Pr2MgCd12Si2Ge6 / ML-estimated Young's modulus E / 97 GPa